At the ML-r²SCAN with HSE06's shift level, amorphous Ge13Se64In23 (remark: a learned potential made the glass; this method failed a lab check) shows a predicted E_Tauc of 1.48 eV.

At the ML-DFT-r2SCAN level, the orthorhombic C16H16CaO5S(100) surface (space group Cmc21) shows an ionization potential (IP) of 5.29 eV.

At the ML-HSE06 with spin–orbit coupling level, Al0.6875Ga0.3125As0.5625P0.4375/In0.3125Ga0.6875P on GaAs(001) (remark: this method failed a lab check) shows a conduction band offset ΔEc (positive if lower in Al0.6875Ga0.3125As0.5625P0.4375) of 0.18 eV.

At the ML-DFT-r2SCAN level, a-SiO2/a-HfO2 (oxide layer: 75% Ge + 25% Sn) (remark: a learned potential made the glass; this method failed a lab check; the HfO2 is largely crystalline) shows a Vth change of -0.081 V.